ML estimates for materials that may not exist

AgAu₃O₂ (space group Cmce); ML-r2SCAN+U; shear modulus: 10.1 GPa